Estimates, from a fitted model

C6IrNa3Sb6 has an ML-estimated highest optical phonon frequency of 1382 cm⁻¹. Au2BiFO4 has an ML-estimated highest optical phonon frequency of 661 cm⁻¹. GeP3Sn2 has an ML-estimated highest optical phonon frequency of 282 cm⁻¹. Ag2F6Si has an ML-estimated highest optical phonon frequency of 727 cm⁻¹.